# Machine-learning estimates for known or invented materials

Formula  Symmetry  Case  Theory  Remark  Result
TmScSn4Pt2  P3, #143  -  ML-r²SCAN  4f levels left out  estimated bandgap energy 0.00 eV
amorphous Ta0.6Y0.4O2.1/InGaAs2 stack  -  -  ML-r²SCAN with hybrid band edges  a learned potential made the glass; this method failed a lab check  conduction band offset (Ta0.6Y0.4O2.1 minus InGaAs2) 2.42 eV
amorphous Al2O3 with a Rh3Ti metal gate  -  -  ML-r²SCAN  a learned potential made the glass; this method failed a lab check  metal gate effective work function 4.58 eV
amorphous SiO2 with a PtCr metal gate  -  -  ML-r²SCAN  a learned potential made the glass; this method failed a lab check  metal gate effective work function 4.50 eV
Co2SbO4  Pbam, #55  -  ML-r²SCAN  without LO-TO splitting  highest phonon wavenumber at q = 0 (without LO–TO splitting) 652 cm-1
Bi4In2Se9  P-3c1, #165  at 300 kelvin  ML-r²SCAN+rVV10  -  lattice contribution to thermal conductivity in the isotopically pure limit 0.78 W/mK
OsPd3Ga2  P-62m  -  ML-r²SCAN  -  estimated bandgap energy 0.00 eV
glassy Al–Sc–La–Si–O (15.8 at.% Al, 11.5 at.% Sc, 10.3 at.% La, 2 at.% Si and 60.4 at.% O)  -  -  an ML model of a learned potential  -  density 4.26 g/cm3
FeOsSi2  P21, #4  -  ML-r²SCAN  -  bulk modulus B0 213 GPa
Al(111) on MgTiO3(0001) (ilmenite structure)  -  -  ML-r²SCAN+rVV10 with HSE06 band edges  -  n-type barrier height 0.86 eV
interface of AlP0.5625Sb0.4375 with Zn0.1875Mg0.8125Se, pseudomorphic on InP(001)  -  -  ML-HSE06 + spin-orbit coupling  this method failed a lab check  Ev(AlP0.5625Sb0.4375) - Ev(Zn0.1875Mg0.8125Se) 1.70 eV
LiNbO2  R3m, #160  N replacing O  ML-HSE06  further charges may be stable  (0/-) acceptor level above the valence band 0.09 eV
In2Ga3Sb3P2  Imm2, #44  -  ML-r²SCAN+rVV10  -  shear elastic modulus 35.1 GPa
Na2LiTe4Br  P63mc, #186  -  ML-HSE06  -  estimated bandgap energy 1.01 eV
interface of Al0.9375Ga0.0625As0.625P0.375 with Hg0.3125Mg0.6875S0.875Te0.125, pseudomorphic on InAs0.5625P0.4375(110)  -  -  ML-HSE06 + spin-orbit coupling  this method failed a lab check  Ec(Hg0.3125Mg0.6875S0.875Te0.125) - Ec(Al0.9375Ga0.0625As0.625P0.375) -0.37 eV
BPWO7  Pnma, #62  -  ML-r²SCAN  -  static relative permittivity 8.0